Surrogate-model predictions

compound & theory & remark & interface separation energy [J m-2] \\
\hline
tetragonal Nb5Ge3(110) with a cubic Cr3Si(110) overlayer & ML-predicted r2SCAN+rVV10 & - & 5.3 \\
tetragonal Ba2CaWO6(112) with a cubic La2Hf2O7(110) overlayer & ML-predicted r2SCAN+rVV10 & - & 1 \\
orthorhombic CuSe2(010) with a monoclinic Cu6Sn5(100) overlayer & ML-predicted r2SCAN+rVV10 & - & 1.1 \\
monoclinic Nb6C5(110) with a cubic Nb(110) overlayer & ML-predicted r2SCAN+rVV10 & - & 4.8 \\
orthorhombic GeS(001) with a cubic HfB12(110) overlayer & ML-predicted r2SCAN+rVV10 & this method failed a lab check: work of separation & 1.3 \\
orthorhombic Ba2PdF6(100) with a rhombohedral KNdS2(10-14) overlayer & ML-predicted r2SCAN+rVV10 & - & 1 \\
hexagonal Hf(0001) with a hexagonal YGa2(10-11) overlayer & ML-predicted r2SCAN+rVV10 & - & 3.1 \\
hexagonal Li3P(0001) with a trigonal BaMg2Bi2(0001) overlayer & ML-predicted r2SCAN+rVV10 & - & 0.9 \\